# Estimates from a network trained on simulations for materials that may not exist

We ran ML-HSE06 on B2 rubidium hydride and found that its predicted minimum direct band gap with spin-orbit coupling is 4.03 eV.

When H<sub>5</sub>Hg<sub>4</sub>NPbS<sub>2</sub> (P-1) is calculated with ML-r2SCAN, the predicted minimum direct band gap with spin-orbit coupling is 1.20 eV.

When BaBeN<sub>4</sub>Th<sub>2</sub> (Cmcm) is calculated with ML-r2SCAN, the predicted minimum direct band gap with spin-orbit coupling is 1.36 eV.

We ran ML-r2SCAN on Nb3V5O20 (P4) and found that its predicted minimum direct band gap with spin-orbit coupling is 2.01 eV.

When Ca<sub>17</sub>N<sub>31</sub>Ni<sub>7</sub>VW<sub>7</sub> (P-1) is calculated with ML-HSE06, the predicted minimum direct band gap with spin-orbit coupling is 1.84 eV.

We ran ML-r2SCAN on GaO<sub>6</sub>SbTi (P4<sub>2</sub>nm) and found that its predicted minimum direct band gap with spin-orbit coupling is 2.32 eV.

We ran ML-HSE06 on CsF<sub>6</sub>NaSn (P312) and found that its predicted minimum direct band gap with spin-orbit coupling is 7.88 eV.

We ran ML-HSE06 on O<sub>8</sub>PrTlW<sub>2</sub> (Amm2) (remark: 4f levels left out) and found that its predicted minimum direct band gap with spin-orbit coupling is 4.18 eV.

We ran ML-HSE06 on AgBr<sub>6</sub>Ca<sub>2</sub>K (R3) and found that its predicted minimum direct band gap with spin-orbit coupling is 4.64 eV.

We ran ML-r²SCAN+rVV10 on CaO<sub>3</sub>Tl<sub>2</sub>Zn (Amm2) and found that its predicted minimum direct band gap with spin-orbit coupling is 1.66 eV.

When BrI<sub>3</sub>PdTl<sub>2</sub> (Amm2) is calculated with ML-r²SCAN+rVV10, the predicted minimum direct band gap with spin-orbit coupling is 0.78 eV.

We ran ML-r2SCAN on Ag<sub>8</sub>CrLa<sub>8</sub>O<sub>40</sub>Se<sub>7</sub> (C2/c) and found that its predicted minimum direct band gap with spin-orbit coupling is 0.88 eV.

When Cs<sub>5</sub>I<sub>6</sub>Li (C2/m) is calculated with ML-r²SCAN+rVV10, the predicted minimum direct band gap with spin-orbit coupling is 4.06 eV.

When Nd2NiGeO6 (P21/c) is calculated with ML-HSE06 (remark: 4f levels left out), the predicted minimum direct band gap with spin-orbit coupling is 5.07 eV.

We ran ML-HSE06 on Cd<sub>4</sub>MnS<sub>5</sub> (P1) and found that its predicted minimum direct band gap with spin-orbit coupling is 2.26 eV.

We ran ML-GW (G0W0@r²SCAN) on BaCa3Te3Se (P21/c) and found that its predicted minimum direct band gap with spin-orbit coupling is 2.93 eV.

We ran ML-r2SCAN on CaMoO<sub>8</sub>Sn<sub>2</sub> (Cmmm) and found that its predicted minimum direct band gap with spin-orbit coupling is 1.52 eV.

When Br<sub>2</sub>K<sub>2</sub>N<sub>4</sub>PtS<sub>4</sub> (P2<sub>1</sub>/c) is calculated with ML-HSE06, the predicted minimum direct band gap with spin-orbit coupling is 2.62 eV.

We ran ML-HSE06 on AuGe<sub>3</sub>I<sub>2</sub>P<sub>3</sub> (P-1) and found that its predicted minimum direct band gap with spin-orbit coupling is 1.37 eV.

We ran ML-r2SCAN on HfS<sub>5</sub>Sr<sub>2</sub>Zn (Cmc2<sub>1</sub>) and found that its predicted minimum direct band gap with spin-orbit coupling is 1.42 eV.

When Ge<sub>9</sub>H<sub>18</sub>S<sub>2</sub>Te (P2<sub>1</sub>) is calculated with ML-r²SCAN+rVV10, the predicted minimum direct band gap with spin-orbit coupling is 2.71 eV.

We ran ML-HSE06 on yttrium triiodide (YI<sub>3</sub>) (R-3) and found that its predicted minimum direct band gap with spin-orbit coupling is 3.67 eV.

We ran ML-r²SCAN+rVV10 on C10H8N2O4 (P21) and found that its predicted minimum direct band gap with spin-orbit coupling is 2.58 eV.

When AgBaLaSSe<sub>2</sub> (Cmcm) is calculated with ML-HSE06, the predicted minimum direct band gap with spin-orbit coupling is 2.61 eV.